Within ML-r²SCAN, orthorhombic TiSi3C4 (010) (Pmc21) is found to have a valence band maximum below the vacuum level of 5.2 eV.
Within ML-r²SCAN, the (0001) surface of Fr2SiH6 (P-3m1) is found to have a valence band maximum below the vacuum level of 3.5 eV.
The (51-2) surface of CuIn2S3I (Cm) was studied in ML-r²SCAN, where its valence band maximum below the vacuum level equals 5.6 eV.
orthorhombic CoHgI4 (110) (Cmcm) was studied in ML-r2SCAN+rVV10, where its valence band maximum below the vacuum level equals 6.2 eV.
Within ML-r2SCAN+rVV10, orthorhombic Fe2SBr2 (100) (Fmm2) is found to have a valence band maximum below the vacuum level of 5.4 eV.
Within ML-r²SCAN, cubic LaOF (110) (F-43m) is found to have a valence band maximum below the vacuum level of 5.1 eV.
tetragonal AlBiSeCl4 (001) (I-4) was studied in ML-r2SCAN+rVV10, where its valence band maximum below the vacuum level equals 7.2 eV.
Within ML-r2SCAN+rVV10, triclinic InCd3Mg3As4I3 (10-2) (P1) is found to have a valence band maximum below the vacuum level of 5.4 eV.
The (10-1) surface of OF (C2/c) was studied in ML-r2SCAN+rVV10, where its valence band maximum below the vacuum level equals 9.3 eV.
orthorhombic Pb2MgO6 (210) (Pmn21) was studied in ML-r2SCAN+U+rVV10, where its valence band maximum below the vacuum level equals 7.0 eV.
monoclinic ZrTeO5 (100) (P21/c) was studied in ML-r²SCAN, where its valence band maximum below the vacuum level equals 7.7 eV.
orthorhombic RuI3 (010) (Pmmn) was studied in ML-r2SCAN+rVV10, where its valence band maximum below the vacuum level equals 5.3 eV.
orthorhombic GaAuSiO5 (311) (Pmma) was studied in ML-r²SCAN, where its valence band maximum below the vacuum level equals 7.3 eV.
Within ML-r²SCAN, orthorhombic BeBaH4 (011) (Pnma) is found to have a valence band maximum below the vacuum level of 5.6 eV.
Within ML-r2SCAN+rVV10, orthorhombic Ti2O9P2 (111) (Cmce) is found to have a valence band maximum below the vacuum level of 8.0 eV.
Within ML-r2SCAN+U, monoclinic CrB2F8 (100) (C2/c) is found to have a valence band maximum below the vacuum level of 6.9 eV.